Surrogate-model predictions

A single Te atom replacing O directly beside Ba occupying one Hf site in monoclinic HfO2 was studied in estimated HSE06, where its binding energy (positive if they attract) (Ba_Hf(-2) + Te_O(+2) → Ba_Hf–Te_O(0)) equals 2.39 eV.